compound	method	remark	predicted optical band gap (Tauc) [eV]
amorphous Al67Mg33 oxynitride with 47% N	ML-r2SCAN with HSE06's shift	a learned potential made the glass; this method failed a lab check	3.77
amorphous Ti71Ba29 oxide	ML-r2SCAN with HSE06's shift	a learned potential made the glass; this method failed a lab check	4.36